Values estimated by a neural network for possibly hypothetical materials.

formula  functional  remark  interfacial work of separation [J/m^2]
monazite NdPO4(010)/cubic HoTe(100) interface  ML-r2SCAN+rVV10  this method failed a lab check  0.75
monoclinic ZrS3(001)/cubic CrN(100) interface  ML-r2SCAN+rVV10  this method failed a lab check  0.80